# Approximate values from a learned model for possibly hypothetical materials

Ba2SrTeO6 (C2/m) by ML-r2SCAN+rVV10 => energy offset of the second conduction band from the first 1.20 eV
LiBC$_{6}$H$_{3}$F$_{5}$ (P2$_{1}$, monoclinic) by ML-r2SCAN+rVV10 => energy offset of the second conduction band from the first 0.05 eV
Fr$_{2}$GaPdH$_{6}$ (francium gallium palladium hydride) (I4/mmm, tetragonal) by ML-r2SCAN meta-GGA => energy offset of the second conduction band from the first 1.23 eV
Cs9Rb3Sc8In4O24 (P21/m) by ML-r2SCAN meta-GGA => energy offset of the second conduction band from the first 0.45 eV
LiCuAl$_{2}$Te$_{4}$ (lithium copper aluminum telluride) (I$\bar{4}$, tetragonal) by ML-r2SCAN meta-GGA => energy offset of the second conduction band from the first 0.10 eV
ScHo$_{5}$S$_{9}$ (scandium holmium sulfide) (Cm, monoclinic) by ML-r2SCAN+rVV10 => energy offset of the second conduction band from the first 0.30 eV
MgTi3Cu6Hg2S12 (Fmmm) by ML-r2SCAN+rVV10 => energy offset of the second conduction band from the first 0.05 eV
RaKAuF$_{6}$ (radium potassium gold fluoride) (P312, trigonal) by ML-r2SCAN meta-GGA => energy offset of the second conduction band from the first 0.50 eV
Cs$_{3}$Lu$_{2}$Cl$_{9}$ (cesium lutetium chloride) (R$\bar{3}$c, rhombohedral) by ML-r2SCAN+rVV10 => energy offset of the second conduction band from the first 0.03 eV
Rb$_{8}$Na$_{4}$Al$_{3}$GaAs$_{6}$P$_{2}$ (P$\bar{1}$, triclinic) by ML-r2SCAN+rVV10 => energy offset of the second conduction band from the first 0.37 eV
Sr$_{6}$WO$_{6}$(GdO$_{3}$)$_{2}$ (Cmcm, orthorhombic) by ML-r2SCAN+rVV10 => energy offset of the second conduction band from the first 0.09 eV
BaNa$_{3}$Tl$_{3}$S$_{7}$ (barium sodium thallium sulfide) (R$\bar{3}$, rhombohedral) by ML-r2SCAN+rVV10 => energy offset of the second conduction band from the first 0.71 eV